Rough figures, taken from calculations and perturbed at random

1. monoclinic HfO2, complex of Sn occupying one Hf site and the Ta-on-Hf substitution at nearest-neighbour separation: approximate HSE06 (remark: some electrons of Sn_Hf–Ta_Hf(-2) may be the host's own; some electrons of Sn_Hf–Ta_Hf(-3) may be the host's own) transition level above valence band (-2/-3) 5.24 eV